Formula, Symmetry, Functional, Young's modulus (Y) [GPa]
Ti14PtSn, P4/mmm, ML-r2SCAN meta-GGA, 110